BaSr₂H₆ in Immm | ML-r²SCAN | electronic permittivity by r2SCAN: 3.82
Ba₅As₂O₂ in P4/mmm | ML-HSE06, on the structure from r2SCAN | electronic permittivity: 6.56
BiRh₂Al(BO₃)₄ in C2 | ML-r²SCAN | electronic permittivity by r2SCAN: 4.87
Sr2MnN3 in P-1 | ML-HSE06 | electronic permittivity: 6.24
SrAlNbO₅ in C2/c | ML-r2SCAN and HSE06 | electronic permittivity: 3.72
K₂ZnBiRhF₁₀ in Cmmm | ML-r²SCAN | electronic permittivity: 2.57
Nb₄Co₅As₅ in I4̄ | ML-r²SCAN | electronic permittivity by r2SCAN: 18.8
TiGeF₈ in R3̄ | ML-HSE06 | electronic permittivity: 2.31
InCrO₄H in C2/m | ML-HSE06 | electronic permittivity: 3.60
PSe in F4̄3m | ML-HSE06 | electronic permittivity: 5.86
Bi₂GeS₅ in Cmc2₁ | ML-HSE06, on the structure from r2SCAN | electronic permittivity in HSE06: 8.2
MgAl₄NiO₈ in P1 | ML-HSE06 | electronic permittivity: 3.12